Machine-learning estimates, not calculations

{"compound": "polar orthorhombic HfO2", "system": "Al_Hf-O_i complex", "method": "ML-estimated HSE06", "binding energy of the pair in charge state +2 [eV]": 1.23}